Estimated by a model fitted to DFT

rhombohedral B$_{13}$C$_2$(01$\bar{1}$2) on top of orthorhombic La$_3$TaO$_7$(100) | ML-predicted r2SCAN+rVV10 (remark: this method failed a lab check: work of separation) | ideal work of separation (W$_{sep}$): 1.9 J/m²
cubic actinium dihydride (110) on top of A15 Nb$_3$Au(110) | ML-predicted r2SCAN+rVV10 | ideal work of separation (W$_{sep}$): 2.1 J/m²
cubic zinc selenide (110) on top of tetragonal copper indium sulfide (101) | ML-predicted r2SCAN+rVV10 | ideal work of separation (W$_{sep}$): 0.4 J/m²
rhombohedral PdCoO$_2$(0001) on top of rhombohedral calcium carbonate (10$\bar{1}$4) | ML-predicted r2SCAN+rVV10 (remark: this method failed a lab check: work of separation) | ideal work of separation (W$_{sep}$): 1.4 J/m²
cubic iridium(111) on top of orthorhombic disilicon dinitride oxide (100) | ML-predicted r2SCAN+rVV10 (remark: this method failed a lab check: work of separation) | ideal work of separation (W$_{sep}$): 2.6 J/m²
orthorhombic strontium zinc oxide (101) on top of tetragonal magnesium silicon arsenide (110) | ML-predicted r2SCAN+rVV10 | ideal work of separation (W$_{sep}$): 1 J/m²
Immm Na2PtO2(011) on R-3m CdCN2(01-12) | ML-predicted r2SCAN+rVV10 | ideal work of separation (W$_{sep}$): 0.7 J/m²
hexagonal Pt$_2$Si$_3$(0001) on top of tetragonal Ta$_5$Ge$_3$(110) | ML-predicted r2SCAN+rVV10 | ideal work of separation (W$_{sep}$): 3.7 J/m²
hexagonal ZrNi$_3$(10$\bar{1}$0) on top of B2 LiTl(110) | ML-predicted r2SCAN+rVV10 | ideal work of separation (W$_{sep}$): 2.4 J/m²
tetragonal zirconium monosulfide (001) on top of monoclinic HZO(001) [ferroelectric hafnia (100)] | ML-predicted r2SCAN+rVV10 (remark: this method failed a lab check: work of separation) | ideal work of separation (W$_{sep}$): 1.9 J/m²
Pnma Cr3C(011) on P63/mmc Os(10-10) | ML-predicted r2SCAN+rVV10 | ideal work of separation (W$_{sep}$): 6.3 J/m²
Cmcm TiSi2(010) on Fm-3m Rh(100) | ML-predicted r2SCAN+rVV10 | ideal work of separation (W$_{sep}$): 5.6 J/m²
NaCl-type gadolinium antimonide (100) on top of cubic gallium arsenide (110) | ML-predicted r2SCAN+rVV10 (remark: this method failed a lab check: work of separation) | ideal work of separation (W$_{sep}$): 0.9 J/m²
F-43m BeTe(100) on Fm-3m LiF(100) | ML-predicted r2SCAN+rVV10 | ideal work of separation (W$_{sep}$): 0.7 J/m²
Ce(001) on MoO2(−101) (tugarinovite structure) | ML-predicted r2SCAN+rVV10 (remark: this method has passed no lab check, and failed one on pairs that react) | separation work: 3.6 J/m²
L12 ScRh$_3$(110) on top of cubic MgSe$_2$(100) | ML-predicted r2SCAN+rVV10 (remark: this method failed a lab check: work of separation) | ideal work of separation (W$_{sep}$): 2.5 J/m²